Estimates for ideal, clean interfaces

tetragonal TiAl(001)/hexagonal BaAl2O4(0001) junction; estimated r2SCAN+rVV10 (remark: this method failed a lab check: work of separation); W_sep: 2.06 J/m2
cubic Mo3Ga(111)/trigonal MgCl2(0001) junction; estimated r2SCAN+rVV10 (remark: this method failed a lab check: work of separation); W_sep: 0.6 J/m2
I-42m Zr3GeO8(001) on P-421m BaS3(001); estimated r2SCAN+rVV10; W_sep: 0.56 J/m2
cubic HfRu(110)/monoclinic ZrS3(001) junction; estimated r2SCAN+rVV10 (remark: this method failed a lab check: work of separation); W_sep: 2.19 J/m2
tetragonal TiAlN2(110) [rock salt (100)]/tetragonal WB(001) junction; estimated r2SCAN+rVV10; W_sep: 2.12 J/m2
cubic YNi2(100)/cubic V(110) junction; estimated r2SCAN+rVV10; W_sep: 4.11 J/m2
P63/mmc Ta3AlC2(0001) on Pnma LaGaO3(100); estimated r2SCAN+rVV10 (remark: this method failed a lab check: work of separation); W_sep: 2.5 J/m2
orthorhombic Cu2GeTe3(010)/tetragonal Ti5Te4(100) junction; estimated r2SCAN+rVV10; W_sep: 0.44 J/m2
rhombohedral Ga2O3(0001)/cubic SrCl2(111) junction; estimated r2SCAN+rVV10; W_sep: 0.85 J/m2
cubic Al(111)/cubic LiF(100) junction; estimated r2SCAN+rVV10 (remark: this method failed a lab check: work of separation); W_sep: 0.25 J/m2
cubic Nb3Au(100)/tetragonal TaAs(103) junction; estimated r2SCAN+rVV10; W_sep: 2.95 J/m2
cubic ScAl3(100)/tetragonal Ni2B(101) junction; estimated r2SCAN+rVV10; W_sep: 4.1 J/m2
hexagonal TiB2(10-12)/cubic SrMg(110) junction; estimated r2SCAN+rVV10; W_sep: 2.17 J/m2
tetragonal W2B(001)/hexagonal Tc(0001) junction; estimated r2SCAN+rVV10; W_sep: 5.87 J/m2
monoclinic CaAl4O7(110)/orthorhombic InVO4(011) junction; estimated r2SCAN+rVV10; W_sep: 1.5 J/m2
orthorhombic Ru4Si3(001)/cubic Ag(110) junction; estimated r2SCAN+rVV10; W_sep: 2.8 J/m2
hexagonal Co(0001)/tetragonal Mn2Au(103) junction; estimated r2SCAN+rVV10; W_sep: 3.69 J/m2
MgWO4(−111) (wolframite structure) with a Pt(001) overlayer; estimated r2SCAN+rVV10 (remark: this method failed a lab check: a work of adhesion's change between two substrates); W_sep: 0.92 J/m2
orthorhombic ZrSi2(010)/hexagonal Ti3SiC2(0001) junction; estimated r2SCAN+rVV10; W_sep: 5.25 J/m2
Fd-3m YPt2(100) on Cmc21 Rb2Se3(010); estimated r2SCAN+rVV10 (remark: this method failed a lab check: work of separation); W_sep: 1.49 J/m2
hexagonal CdSe(0001)A/rhombohedral MnTiO3(0001) junction; estimated r2SCAN+rVV10; W_sep: 0.76 J/m2
tetragonal CuMnAs(100)/tetragonal YSi2(103) junction; estimated r2SCAN+rVV10; W_sep: 2 J/m2
cubic MgAg(100)/orthorhombic Ti3B4(001) junction; estimated r2SCAN+rVV10; W_sep: 2.23 J/m2
P41212 Ti5Si4(001) on I41md NbAs(001); estimated r2SCAN+rVV10; W_sep: 4.37 J/m2